formula; space group; theory; wavelength of the reflectance dip [nm]
SeNiCuGa2; P-3m1; ML-r²SCAN; 489
LaCa2ZrAg4; R-3m; ML-r²SCAN; 502
Sr2IrGa3; P63/mmc; ML-r²SCAN; 558
LaMoFe2; P4/mmm; ML-r²SCAN; 492